Properties predicted by machine learning for possibly hypothetical materials:

Q: What does an ML model of a dielectric-dependent hybrid + SOC give for LaIn0.25Ga0.75O3/Bi0.5La0.5LuO3, pseudomorphic on KNbO3(001) (remark: this method failed a lab check)?
A: The E_v(first layer) - E_v(second layer) is -1.10 eV.

Q: What does an ML model of a dielectric-dependent hybrid + SOC give for CaHfO3/CaSn0.75Hf0.25O3, pseudomorphic on SrTiO3(001) (remark: this method failed a lab check)?
A: The E_v(first layer) - E_v(second layer) is 0.36 eV.

Task: estimate the ML model of a dielectric-dependent hybrid + SOC result for Ba0.5Pb0.5Hf0.75Ti0.25O3/LaScO3, pseudomorphic on Ba0.5Pb0.5Zr0.5Ge0.5O3(001) (remark: this method failed a lab check).
Answer: E_v(first layer) - E_v(second layer) 0.53 eV

Task: estimate the ML model of a dielectric-dependent hybrid + SOC result for KNbO3/Sr0.5Ca0.5Zr0.75Ti0.25O3, pseudomorphic on BiScO3(001) (remark: this method failed a lab check).
Answer: E_v(first layer) - E_v(second layer) 0.51 eV

Task: estimate the ML model of a dielectric-dependent hybrid + SOC result for PbHf0.25Zr0.75O3/Pb0.5Sr0.5TiO3, pseudomorphic on Ba0.5Pb0.5HfO3(001) (remark: this method failed a lab check).
Answer: E_v(first layer) - E_v(second layer) -0.07 eV

Q: What does an ML model of a dielectric-dependent hybrid + SOC give for β-Al0.75In0.5Ga0.75O3/β-Ga0.5Al1.5O3, pseudomorphic on β-AlIn0.25Ga0.75O3(001) (remark: this method failed a lab check)?
A: The E_v(first layer) - E_v(second layer) is 0.45 eV.

Q: What does an ML model of a dielectric-dependent hybrid + SOC give for β-AlIn0.5Ga0.5O3/β-In0.5Ga1.5O3 on β-Ga2O3(001) (remark: this method failed a lab check)?
A: The E_v(first layer) - E_v(second layer) is -0.13 eV.

Q: What does an ML model of a dielectric-dependent hybrid + SOC give for β-AlGa0.75In0.25O3/β-Sc2O3, pseudomorphic on β-Ga2O3(−201) (remark: this method failed a lab check)?
A: The E_v(first layer) - E_v(second layer) is -0.11 eV.

Q: What does an ML model of a dielectric-dependent hybrid + SOC give for β-Ga1.5In0.5O3/β-AlGa0.75In0.25O3, pseudomorphic on β-Ga2O3(−201) (remark: this method failed a lab check)?
A: The E_v(first layer) - E_v(second layer) is 0.39 eV.

Q: What does an ML model of a dielectric-dependent hybrid + SOC give for Na0.5K0.5TaO3/BaGe0.75Sn0.25O3, pseudomorphic on NdGaO3(001) (remark: this method failed a lab check)?
A: The E_v(first layer) - E_v(second layer) is -0.45 eV.

Task: estimate the ML model of a dielectric-dependent hybrid + SOC result for NaSbO3/KSb0.5Ta0.5O3, pseudomorphic on Y0.5Bi0.5ScO3(001) (remark: this method failed a lab check).
Answer: E_v(first layer) - E_v(second layer) -0.13 eV

Q: What does an ML model of a dielectric-dependent hybrid + SOC give for KNbO3/SrGeTe3, pseudomorphic on GdScO3(001) (remark: this method failed a lab check)?
A: The E_v(first layer) - E_v(second layer) is -0.49 eV.